# Estimates from a network trained on simulations for real and hypothetical materials (not calculations)

| compound | functional | remark | density [g/cm3] |
|---|---|---|---|
| amorphous Zn₀.₇₅Al₀.₂₁In₀.₀₄O₁.₁₂₅ | ML-r2SCAN+rVV10 | a learned potential made the glass | 5.00 |
| amorphous Sb oxynitride with 67% N | ML-r2SCAN+rVV10 | a learned potential made the glass | 5.55 |
| amorphous La₀.₂₄Sb₀.₃₃Te₀.₂Se₀.₂₃ | ML-r2SCAN+rVV10 | a learned potential made the glass | 5.93 |
| amorphous AlPOxNy (Al:P = 88:12, O:N = 72:28) | ML-r2SCAN+rVV10 | a learned potential made the glass | 3.08 |
| amorphous Nb49Ta41Ba10 oxide | ML-r2SCAN+rVV10 | a learned potential made the glass | 5.70 |
| amorphous Si87Ti13 oxide | ML-r2SCAN+rVV10 | a learned potential made the glass | 2.32 |
| amorphous As36Sn29Mg20W15 oxide | ML-r2SCAN+rVV10 | a learned potential made the glass | 5.22 |
| amorphous Te₀.₄₇Nb₀.₃₂W₀.₂₁O₂.₃₇ | ML-r2SCAN+rVV10 | a learned potential made the glass | 5.33 |
| amorphous Ca₀.₀₉Ge₀.₂₉Se₀.₂₄S₀.₃₈ | ML-r2SCAN+rVV10 | a learned potential made the glass | 3.39 |
| amorphous Ni64Pt22Al14 | ML-r²SCAN | a learned potential made the glass | 11.59 |
| amorphous Hf₀.₅₇Zr₀.₃₂Al₀.₀₉Si₀.₀₂O₁.₉₅₅ | ML-r2SCAN+rVV10 | a learned potential made the glass | 7.63 |
| amorphous AlHfOxNy (Al:Hf = 83:17, O:N = 61:39) | ML-r2SCAN+rVV10 | a learned potential made the glass | 4.61 |
| amorphous Zn₀.₆₅Ge₀.₂₁Pb₀.₁₄O₁.₂₁ | ML-r2SCAN+rVV10 | a learned potential made the glass | 5.85 |
| amorphous Fe₀.₅₈Ni₀.₃₃Zr₀.₀₉ | ML-r²SCAN | a learned potential made the glass | 7.96 |
| amorphous Sn₀.₄₂Ga₀.₃₅Zn₀.₂₃O₁.₅₉₅ | ML-r2SCAN+rVV10 | a learned potential made the glass | 6.03 |
| amorphous Al₀.₅₅Te₀.₄₅O₁.₇₂₅ | ML-r2SCAN+rVV10 | a learned potential made the glass | 4.45 |
| amorphous HfSrOxNy (Hf:Sr = 65:35, O:N = 50:50) | ML-r2SCAN+rVV10 | a learned potential made the glass | 7.72 |
| amorphous Ge₀.₁₃Si₀.₂₅Te₀.₅₇Se₀.₀₅ | ML-r2SCAN+rVV10 | a learned potential made the glass | 4.52 |
| amorphous Ge₀.₃₁Te₀.₁₈Se₀.₅₁ | ML-r2SCAN+rVV10 | a learned potential made the glass | 4.53 |
| amorphous Al₀.₈₈B₀.₀₉Ti₀.₀₃O₁.₅₁₅ | ML-r2SCAN+rVV10 | a learned potential made the glass | 3.12 |
| amorphous In₀.₈₅Sn₀.₀₉W₀.₀₆O₁.₆₃₅ | ML-r2SCAN+rVV10 | a learned potential made the glass | 6.92 |
| amorphous As30Ge12Se58 | ML-r2SCAN+rVV10 | a learned potential made the glass | 4.31 |
| amorphous Hf₀.₇Si₀.₂₃Al₀.₀₇O₁.₉₆₅ | ML-r2SCAN+rVV10 | a learned potential made the glass | 7.41 |
| amorphous Si79Y21 oxide | ML-r2SCAN+rVV10 | a learned potential made the glass | 2.88 |
| amorphous Hf₀.₈₇Sc₀.₀₈La₀.₀₅O₁.₉₃₅ | ML-r2SCAN+rVV10 | a learned potential made the glass | 8.96 |
| amorphous Si94Bi6 oxynitride with 17% N | ML-r2SCAN+rVV10 | a learned potential made the glass | 2.74 |
| amorphous Ge53B27Co20 | ML-r²SCAN | a learned potential made the glass | 5.98 |
| amorphous Mg₀.₅₃Hf₀.₄₇O₁.₄₇ | ML-r2SCAN+rVV10 | a learned potential made the glass | 6.81 |
| amorphous La55Y26Bi19 oxynitride with 25% N | ML-r2SCAN+rVV10 | a learned potential made the glass | 6.31 |
| amorphous Al₀.₄₃Hf₀.₃₃Ta₀.₂₄O₁.₉₀₅ | ML-r2SCAN+rVV10 | a learned potential made the glass | 6.88 |
| amorphous La₀.₇₁Pb₀.₂₉O₁.₃₅₅ | ML-r2SCAN+rVV10 | a learned potential made the glass | 6.79 |
| amorphous Ta₀.₃₃Ti₀.₂₇Ba₀.₂₇Ge₀.₁₃O₁.₈₉₅ | ML-r2SCAN+rVV10 | a learned potential made the glass | 5.80 |